# Properties predicted by machine learning for possibly hypothetical materials

Calculations on a Ni3Sn4/c-BN(110) Schottky junction with ML-DFT-r2SCAN yield an energy per unit interface area of 3.7 J/m^2.

With ML-DFT-r2SCAN, we obtain for a VRh/InAs(110) Schottky junction an energy per unit interface area of 0.5 J/m^2.

With ML-DFT-r2SCAN, we obtain for a CuAl2/O-terminated diamond(001) Schottky junction an energy per unit interface area of -4.5 J/m^2.

Calculations on an YSb/Si(110) Schottky junction, with Ti segregation with ML-DFT-r2SCAN yield an energy per unit interface area of 0.8 J/m^2.

With ML-DFT-r2SCAN, we obtain for a TaRh3/InAs(110) Schottky junction an energy per unit interface area of 0.9 J/m^2.

With ML-DFT-r2SCAN, we obtain for a TaIr3/GaSb(110) Schottky junction an energy per unit interface area of 1.2 J/m^2.

Calculations on a Ca/GaAs(110) Schottky junction with ML-DFT-r2SCAN yield an energy per unit interface area of -3.1 J/m^2.

Calculations on a Ni2Si/AlGaN2(0001) Schottky junction with ML-DFT-r2SCAN yield an energy per unit interface area of 2.0 J/m^2.

With ML-DFT-r2SCAN, we obtain for a Pt3Sn/α-Ga2O3(11-20) Schottky junction an energy per unit interface area of 1.6 J/m^2.

Calculations on a MgIr2/Si(001) Schottky junction with ML-DFT-r2SCAN yield an energy per unit interface area of -0.5 J/m^2.

Calculations on a TiC/CdS(10-10) Schottky junction with ML-DFT-r2SCAN yield an energy per unit interface area of 0.2 J/m^2.

With ML-DFT-r2SCAN, we obtain for a Ti3Pt5/AlGaN2(10-10) Schottky junction an energy per unit interface area of 1.1 J/m^2.

Calculations on PdSn3 on N-terminated diamond(111) with ML-DFT-r2SCAN yield an energy per unit interface area of 4.0 J/m^2.

With ML-DFT-r2SCAN, we obtain for a VIr3/Si(111) Schottky junction an energy per unit interface area of -0.2 J/m^2.

With ML-DFT-r2SCAN, we obtain for a VIr3/O-terminated diamond(111) Schottky junction an energy per unit interface area of -2.0 J/m^2.

Calculations on a Fe3Sn/β-Ga2O3(100) Schottky junction with ML-DFT-r2SCAN yield an energy per unit interface area of 2.2 J/m^2.

Calculations on a SrVO3/GaN(10-10) Schottky junction with ML-DFT-r2SCAN yield an energy per unit interface area of 0.7 J/m^2.

Calculations on a Ca2In/In2AsP(110) Schottky junction with ML-DFT-r2SCAN yield an energy per unit interface area of -1.2 J/m^2.

With ML-DFT-r2SCAN, we obtain for a Pt3Te4/6H-SiC(0001) Schottky junction an energy per unit interface area of 0.8 J/m^2.

With ML-DFT-r2SCAN, we obtain for AuCu on diamond(110) an energy per unit interface area of 4.6 J/m^2.

Calculations on a ScAs/c-BN(001) Schottky junction with ML-DFT-r2SCAN yield an energy per unit interface area of 3.5 J/m^2.

Calculations on a PdCu/AlGaN2(0001) Schottky junction with ML-DFT-r2SCAN yield an energy per unit interface area of 1.3 J/m^2.

With ML-DFT-r2SCAN, we obtain for Co on AlGaSb2(001) an energy per unit interface area of 1.6 J/m^2.

Calculations on CaGe on Ge(110) with ML-DFT-r2SCAN yield an energy per unit interface area of 0.5 J/m^2.